KZr2O2Br (P63mc); ML-DFT (PBEsol); energy of formation: -2.13 eV/atom
a-Al22.2Hf9.6Ge5.2O63; ML-DFT (r2SCAN) (remark: a learned potential made the glass); static dielectric constant: 11.2
Cs2MoSe4 (Pnma); ML-r2SCAN+rVV10; mean electron mass: 1.28 m_e
NbRuSb (F-43m), copper at the antimony position (CuSb), in the growth regime where the defect forms most readily; ML-r2SCAN with HSE06 band edges (remark: further charges may be stable); formation energy with Fermi level in mid gap: 3.17 eV